Surrogate-model predictions

| formula | system | functional | result |
|---|---|---|---|
| β-Ga2O3 | N on the O site paired with P substituting for O | ML-estimated HSE06 | binding energy (positive if they attract) (between neutral defects) 1.87 eV |
| m-ZrO2 | Li on Zr's site next to P on Zr's site | ML-predicted HSE06 | fixed-charge binding energy for Li_Zr(-3) + P_Zr(-1) → Li_Zr–P_Zr(-4) 0.17 eV |